Pnma SrCO3(101) on Cmcm CaPtO3(110) was studied in ML-r2SCAN+rVV10 (remark: this method failed a lab check), where its work of separation equals 1.27 J/m².